Learned estimates of DFT results for materials that may not exist (not calculations):

Compound & Space group & Functional & Remark & Result \\
\hline
In0.875Ga0.125As/Al0.6875Ga0.3125Sb on In0.625Al0.375As(001) & - & ML-HSE06 + SOC & this method failed a lab check & hole barrier from In$_{0.875}$Ga$_{0.125}$As into Al$_{0.6875}$Ga$_{0.3125}$Sb -0.46 eV \\
Bi3 Cr1 Cu2 & No. 225 & ML-r²SCAN, quasi-harmonic to first order & - & direction-averaged linear expansion coefficient α$_{L}$(300 K) computed with the r2SCAN functional 18.0 ppm/K \\